Machine-learning estimates, not calculations

Cu2O in Pn-3m, Br migration by the interstitial mechanism, cuprite, charge +1 by ML-DFT (r2SCAN) => migration barrier 0.35 eV
β-Ga2O3 in C2/m, Cu on Ga's site next to Ni on Ga's site by ML-hybrid DFT (HSE06) (remark: shallow levels aren't counted) => transition level below conduction band (-2/-3) 0.86 eV
zincblende SiGe in F$\bar{4}$3m, No. 216, Cr interstitial adjacent to an In dopant on a Si site, an ordered alloy by ML-estimated hybrid DFT (HSE06) (remark: shallow levels aren't counted) => transition level above valence band (+1/0) 0.42 eV
HfZrO$_{4}$ (hafnium zirconate) in Pc, No. 7, Ti dopant on a Hf site adjacent to a Be dopant on a Hf site, an ordered alloy by surrogate hybrid DFT (HSE06) => binding energy (positive if they attract) (Be_Hf(-2) + Ti_Hf(-1) → Be_Hf–Ti_Hf(-3)) -0.11 eV
corundum aluminium oxide in R$\bar{3}$c, No. 167, interstitial N diffusion, charge state -1 by ML-DFT (r2SCAN) => migration barrier 1.77 eV
baddeleyite-type hafnium dioxide, O-site vacancy adjacent to a Na dopant on a Hf site by estimated hybrid DFT (HSE06) (remark: shallow levels aren't counted) => transition level above valence band (+1/-1) 1.2 eV
cubic scandium(III) oxide, Re dopant on a Sc site adjacent to a Fe dopant on a Sc site by ML-hybrid DFT (HSE06) => binding energy (positive if they attract) (Fe_Sc(+1) + Re_Sc(+3) → Fe_Sc–Re_Sc(+4)) -0.64 eV
InGaZnO$_{4}$ (indium gallium zinc oxide) in P2/m, No. 10, Ti dopant on an In site adjacent to a N dopant on an O site, an ordered alloy by ML-estimated hybrid DFT (HSE06) => binding energy (positive if they attract) (N_O(+5) + Ti_In(+1) → N_O–Ti_In(+6)) -1.23 eV